Rough figures, taken from calculations and perturbed at random

1. wurtzite GaN, one C atom in place of a host Ga atom and substitutional Al on the Ga site side by side: approximate HSE06 binding energy at E_F = mid-gap -0.13 eV
2. rutile SnO2, aluminum at a tin site paired with zinc replacing a tin atom: approximate HSE06 (remark: the host may rearrange around Al_Sn–Zn_Sn(0)) charge-neutral pair binding energy 1.46 eV
3. wurtzite AlN, first-neighbour pair formed by S on the N sublattice and O substituting for N: approximate HSE06 energy released by the reaction O_N(-1) + S_N(+1) → O_N–S_N(0) 1.38 eV
4. wurtzite ZnO, Li at a site normally held by Zn directly beside the Li_Zn substitutional defect: approximate HSE06 (remark: Li_Zn probably holds its hole too weakly here) equilibrium binding energy at mid-gap -0.79 eV